A fitted model's guesses for real and hypothetical materials:

1. tetragonal BaPtAuZn2 (space group I4mm, no. 107): ML-r2SCAN meta-GGA unscreened plasma frequency 4.87 eV
2. orthorhombic LaZr3N4 (space group Pbcn, no. 60): ML-r2SCAN meta-GGA rigidity modulus 130 GPa
3. I4/mmm Bi2O2Te(103) with a Pmc2_1 AlGaN2(010) [wurtzite (10-10)] overlayer: ML-r2SCAN+rVV10 (remark: this method failed a lab check) interface separation energy 1.19 J/m²
4. orthorhombic Sc4Ti12C4N3O9 (space group Fdd2, no. 43): ML-r2SCAN meta-GGA ΔHf -2.34 eV atom⁻¹